| Formula | Method | Remark | Result |
|---|---|---|---|
| cubic SrCl2(110) with a chalcopyrite MgGeP2(001) overlayer | ML-r²SCAN+rVV10 | this method failed a lab check | work of separation W_sep 0.50 J/m2 |
| amorphous Al-Si-Ba-Sr-O (cation ratio Al:Si:Ba:Sr = 66:15:14:5) | ML-r²SCAN+rVV10 | a learned potential made the glass | Young's modulus (Y) 90 GPa |